# Properties predicted by machine learning for real and hypothetical materials

ML-HSE06 predicts that RbLi₂Br₃ (space group Immm, #71) has a predicted energy band gap of 5.58 eV.
ML-r2SCAN predicts that BaAs₂O₆ (space group P6₃/mcm, #193) has an E_form of -1.95 eV/atom.
ML-r2SCAN predicts that a film of Ti₃Sc on SiO₂ (remark: a learned potential made the glass) has a work of adhesion Wad for rigid separation of 3.70 J m-2.
ML-r²SCAN+U and PBEsol+U gives CoTiAs₂O₆ (space group C2/c, #15) a static relative permittivity of 13.5.
ML-r2SCAN gives a BaGa₂As₂(111) slab (space group P2/m, #10) an E_surf of 0.50 J m-2.
ML-HSE06 predicts that a Zn₂Sn₂Sb₃P(100) slab (space group C2, #5) (from the bulk band edges) has an E_vac − E_VBM of 4.81 eV.
ML-r²SCAN+rVV10 predicts that Ba8VGe2 (space group C2/m) has an E_form of -0.20 eV/atom.
ML-r²SCAN and r²SCAN+rVV10 gives BaNdCuTe₃ (space group Cmcm, #63) a static relative permittivity of 15.7.
ML-r²SCAN+rVV10 with HSE06 band edges predicts that Ti(0001)/monolayer InSe (remark: this method failed a lab check) has an electron barrier height of 0.99 eV.
ML-r²SCAN with HSE06 band edges predicts that Ge substituting for Al (Ge_Al) in Ba₃Al₄O₉ (space group R3̄m, #166) (remark: further charges may be stable) has a trap level Et − Ev (0/−) of 4.02 eV.
ML-r²SCAN+rVV10 gives Fm3̄m Pt(111) on P3̄m1 Ho₂O₂Se(0001) (remark: this method failed a lab check) a separation work of 1.56 J m-2.
ML-r2SCAN gives a film of crystalline Ta₃SnN₄ on ZrO₂ (remark: a learned potential made the glass; this method failed a lab check) an effective work function of 4.29 eV.